According to ML-r2SCAN+rVV10 with HSE06 band edges, a monoclinic Pd₇Se₂(001) contact on rhombohedral InF₃(01-12) (remark: this method failed a lab check) has an electron barrier of 1.31 eV. According to ML-r2SCAN, amorphous Sr55Au25Ti20 oxynitride with 37% N (remark: a learned potential made the glass) has a formation energy of -2.07 eV/atom. According to ML-r2SCAN+rVV10, 1L-TiS₃ supported on AuIn₂(111) has a unrelaxed work of separation of 0.55 J/m². According to ML-r2SCAN+rVV10, glassy Si-Zr-O-N (cation ratio Si:Zr = 92:8, N/(N+O) = 0.06) (remark: a learned potential made the glass) has a formation energy of -2.87 eV/atom. According to ML-HSE06, triclinic Sb₂SiS₆ in #2 has a predicted band gap of 2.44 eV. At the ML-r2SCAN+rVV10 level, Sn(100) on a La₂SiO₅(100) (X1 oxyorthosilicate type) substrate (remark: this method failed a lab check) shows a work of separation of 0.70 J/m². At the ML-r2SCAN level, a (10-1)-oriented surface of double perovskite Sr₂CaUO₆ (from the bulk band edges) shows an ionization potential of 5.95 eV. At the ML-r2SCAN+rVV10 level, glassy SnPbOx (Sn:Pb = 82:18) (remark: a learned potential made the glass) shows a Young's modulus of 96 GPa.